Within ML-r2SCAN+rVV10 with HSE06 band edges, a P42/mnm Bi2MgO6(101)/R-3c TeO3(01-12) junction, fit 2 is found to have a valence offset (film less substrate) of 0.8 eV.
Within ML-r2SCAN+rVV10 with HSE06 band edges, a R-3m RbLuSe2(10-14)/P42/nmc ZrO2(101) junction is found to have a valence offset (film less substrate) of 3.1 eV.
Within ML-r2SCAN+rVV10 with HSE06 band edges, an I41/a ZrGeO4(001)/P-1 HfZrO4(001) [baddeleyite (001)] junction, fit 2 is found to have a valence offset (film less substrate) of -0.6 eV.
Within ML-r2SCAN+rVV10 with HSE06 band edges, a Fm-3m RbH(110)/Fm-3m LiI(100) junction is found to have a valence offset (film less substrate) of 0.3 eV.
Within ML-r2SCAN+rVV10 with HSE06 band edges, a F-43m GaP(110)/R-3m CaCN2(11-20) junction is found to have a valence offset (film less substrate) of 1.8 eV.
Within ML-r2SCAN+rVV10 with HSE06 band edges, P-3m1 Ho2O2Se(0001) on F-43m InP(110) (remark: 4f levels left out) is found to have a valence offset (film less substrate) of 0.0 eV.
a C2/m ZnV2O6(10-1)/P213 RuSi(100) junction was studied in ML-r2SCAN+rVV10 with HSE06 band edges, where its valence offset (film less substrate) equals -2.8 eV.
Within ML-r2SCAN+rVV10 with HSE06 band edges, a R-3 CaPdF6(01-12)/P-3m1 CaMg2Sb2(0001) junction is found to have a valence offset (film less substrate) of -3.5 eV.
Within ML-r2SCAN+rVV10 with HSE06 band edges, a P-3m1 BaMg2Sb2(0001)/I-42d CuAlS2(110) junction, fit 2 is found to have a valence offset (film less substrate) of 1.0 eV.
Within ML-r2SCAN+rVV10 with HSE06 band edges, Pbca PdSe2(001) on Fm-3m LaP(100) is found to have a valence offset (film less substrate) of -0.2 eV.
R-3m RbTbSe2(10-11) on I4/mmm Ba2HfS4(001) was studied in ML-r2SCAN+rVV10 with HSE06 band edges (remark: 4f levels left out), where its valence offset (film less substrate) equals 0.1 eV.
Within ML-r2SCAN+rVV10 with HSE06 band edges, an I-42m Cu2CdGeTe4(001)/R-3m Ba3As2O8(0001) junction is found to have a valence offset (film less substrate) of 2.6 eV.
Within ML-r2SCAN+rVV10 with HSE06 band edges, a Fm-3m AgBr(100)/R3m MoS2(0001) junction is found to have a valence offset (film less substrate) of 0.0 eV.
Within ML-r2SCAN+rVV10 with HSE06 band edges, a P-3m1 MgI2(01-11)/Fd-3m Ge(100) junction is found to have a valence offset (film less substrate) of -2.2 eV.
Within ML-r2SCAN+rVV10 with HSE06 band edges, a Pnnm FeAs2(010)/Pm-3m CsPbBr3(100) junction is found to have a valence offset (film less substrate) of -0.5 eV.
Within ML-r2SCAN+rVV10 with HSE06 band edges, a P4/nmm SrHCl(001)/Pna21 BiInO3(010) junction is found to have a valence offset (film less substrate) of 0.1 eV.
Within ML-r2SCAN+rVV10 with HSE06 band edges, a Cmcm SnSe(010)/Fd-3m CoCr2O4(100) junction is found to have a valence offset (film less substrate) of 1.8 eV.
Within ML-r2SCAN+rVV10 with HSE06 band edges, a R-3m Ba2NF(10-14)/I-42d CuBSe2(101) junction is found to have a valence offset (film less substrate) of 0.3 eV.
a Pnnm RuP2(001)/P-43m Cu3TaTe4(110) junction was studied in ML-r2SCAN+rVV10 with HSE06 band edges, where its valence offset (film less substrate) equals 0.1 eV.
P212121 Ag2GeO3(011) on Pm-3m BaSnO3(110) was studied in ML-r2SCAN+rVV10 with HSE06 band edges, where its valence offset (film less substrate) equals 1.1 eV.
Within ML-r2SCAN+rVV10 with HSE06 band edges, a Pmn21 Cu2MgSiS4(110)/Fd-3m Si(110) junction is found to have a valence offset (film less substrate) of -0.9 eV.
Within ML-r2SCAN+rVV10 with HSE06 band edges, Fm-3m PbF2(110) on P21/c SrBiO3(010) is found to have a valence offset (film less substrate) of -2.2 eV.
Pnma YCrO3(110) on P63mc CdSe(11-20) was studied in ML-r2SCAN+rVV10 with HSE06 band edges, where its valence offset (film less substrate) equals -0.8 eV.
an Ia-3 Gd2O3(110)/Pc Ag2ZnSiO4(010) junction was studied in ML-r2SCAN+rVV10 with HSE06 band edges (remark: 4f levels left out), where its valence offset (film less substrate) equals -0.4 eV.
F-43m BN(110) on Fm-3m LiI(110), fit 2 was studied in ML-r2SCAN+rVV10 with HSE06 band edges, where its valence offset (film less substrate) equals -1.6 eV.
a R-3m LiCoO2(10-14)/Pm-3m KZnF3(110) junction, fit 2 was studied in ML-r2SCAN+rVV10 with HSE06 band edges, where its valence offset (film less substrate) equals 3.0 eV.
Within ML-r2SCAN+rVV10 with HSE06 band edges, a F-43m BAs(110)/Cmc21 ZrGeTe4(010) junction is found to have a valence offset (film less substrate) of -0.3 eV.
a Pmc21 AlGaN2(100) [wurtzite (11-20)]/Fd-3m Si(100) junction, fit 2 was studied in ML-r2SCAN+rVV10 with HSE06 band edges, where its valence offset (film less substrate) equals -2.3 eV.
a R-3m KSmS2(0001)/P-42m AgIn5Se8(001) junction was studied in ML-r2SCAN+rVV10 with HSE06 band edges (remark: 4f levels left out), where its valence offset (film less substrate) equals 0.8 eV.
a Cm InGa3N4(010) [wurtzite (11-20)]/Pnma SrZrO3(010) junction was studied in ML-r2SCAN+rVV10 with HSE06 band edges, where its valence offset (film less substrate) equals 1.7 eV.
a P-3m1 La2O3(0001)/P-3m1 CaMg2As2(0001) junction, fit 2 was studied in ML-r2SCAN+rVV10 with HSE06 band edges, where its valence offset (film less substrate) equals -3.0 eV.
a Pmc21 InGaN2(100) [wurtzite (11-20)]/P42/mnm TiO2(110) junction, fit 2 was studied in ML-r2SCAN+rVV10 with HSE06 band edges, where its valence offset (film less substrate) equals 1.5 eV.